ML-r2SCAN predicts that the dilute limit of Ir doping in body-centered tetragonal indium has an enthalpy of solution from the pure element of 0.8 eV.
ML-r2SCAN gives the dilute limit of Sc doping in tungsten (W) (Im-3m, cubic) an enthalpy of solution from the pure element of 0.2 eV.
ML-r2SCAN gives the dilute limit of Ge doping in iridium (Ir) (Fm-3m, cubic) an enthalpy of solution from the pure element of 0.5 eV.
ML-r2SCAN gives the dilute limit of Te doping in bcc tantalum metal an enthalpy of solution from the pure element of 0.2 eV.
ML-r2SCAN+rVV10 predicts that a dilute Co solute in C (P63/mmc) has an enthalpy of solution from the pure element of 5.3 eV.
ML-r2SCAN gives the dilute limit of Mn doping in copper (Cu) (Fm-3m, cubic) an enthalpy of solution from the pure element of 0.2 eV.
ML-r2SCAN gives the dilute limit of Ga doping in niobium metal (Nb) (Im-3m, cubic) an enthalpy of solution from the pure element of -0.8 eV.
ML-r2SCAN predicts that the dilute limit of Zr doping in fcc elemental silver has an enthalpy of solution from the pure element of 0.4 eV.
ML-r2SCAN gives the dilute limit of Cr doping in lanthanum (La) (P63/mmc, hexagonal) an enthalpy of solution from the pure element of 1.0 eV.
ML-r2SCAN predicts that the dilute limit of Ag doping in fcc gold has an enthalpy of solution from the pure element of -0.2 eV.
ML-r2SCAN predicts that the dilute limit of C doping in ruthenium metal (Ru) (P63/mmc, hexagonal) has an enthalpy of solution from the pure element of 2.3 eV.
ML-r2SCAN predicts that a dilute Sn solute in Pt (Fm-3m) has an enthalpy of solution from the pure element of -1.4 eV.
ML-r2SCAN gives the dilute limit of Y doping in fcc zinc an enthalpy of solution from the pure element of -0.7 eV.
ML-r2SCAN predicts that the dilute limit of Pt doping in tin (Sn) (I41/amd, tetragonal) has an enthalpy of solution from the pure element of -0.5 eV.